Machine-learning estimates, not calculations

Within surrogate r2SCAN+rVV10, SrHfO3 (001) (Pnma) on AlGaAs2 (112) (P-4m2) [zincblende (110)] is found to have a work of separation (WoS) of 1.6 J m-2.

NbBO4 (110) (I41/amd) on Bi2TeO6 (110) (Cmce) was studied in surrogate r2SCAN+rVV10, where its work of separation (WoS) equals 1.3 J m-2.

Within surrogate r2SCAN+rVV10, F-43m NiMnSb(100) on P6/mmm SrAg5(0001) is found to have a work of separation (WoS) of 2.3 J m-2.

Within surrogate r2SCAN+rVV10, Nb (100) (Im-3m) on CoSi2 (111) (Fm-3m) is found to have a work of separation (WoS) of 4.4 J m-2.

Within surrogate r2SCAN+rVV10, Ta (110) in contact with CaCO3 (10−14) (remark: this method failed a lab check: a work of adhesion's change between two substrates) is found to have an interfacial cleavage energy of 1 J m-2.

Within surrogate r2SCAN+rVV10, TiSi2 (001) (Fddd) on SrIn2P2 (0001) (P63/mmc) (remark: this method failed a lab check: work of separation) is found to have a work of separation (WoS) of 1.8 J m-2.

Within surrogate r2SCAN+rVV10, YPd3 (111) (Pm-3m) on InF3 (01-12) (R-3c) (remark: this method failed a lab check: work of separation) is found to have a work of separation (WoS) of 1.6 J m-2.

Within surrogate r2SCAN+rVV10, W (110) (Pm-3n) on Ti3Ge (110) (I-4) is found to have a work of separation (WoS) of 4.7 J m-2.